## KSr2Cu3F11 [P21/c]
ML-DFT-r2SCAN results
electron density of states mass: 17 m_e

## SrNiF4 [I4/mcm]
ML-r²SCAN+U results
electron density of states mass: 5 m_e

## Si17H40N8O10 [#5]
ML-r²SCAN+rVV10 results
electron density of states mass: 1.4 m_e

## InAl(BO3)2 [#148]
ML-DFT-r2SCAN results
electron density of states mass: 0.6 m_e

## Mn4C6N12Sn [#217]
ML-DFT-r2SCAN results
electron density of states mass: 1.7 m_e

## Na2Ge2Sb2Te5O5 [#8]
ML-DFT-r2SCAN results
electron density of states mass: 0.8 m_e

## BaTiIn3Fe3O12 [#31]
ML-DFT-r2SCAN results
electron density of states mass: 4 m_e

## NaTaHfO5 [C2/c]
ML-DFT-r2SCAN results
electron density of states mass: 1.5 m_e

## KAgCeF6 [#149]
ML-DFT-r2SCAN results
electron density of states mass: 42 m_e

## RbAu(IO3)4 [C2]
ML-DFT-r2SCAN results
electron density of states mass: 10 m_e

## Cs2La2OsO6 [#12]
ML-DFT-r2SCAN results
electron density of states mass: 8 m_e

## Cs3PaS8 [I-42m]
ML-DFT-r2SCAN results
electron density of states mass: 15 m_e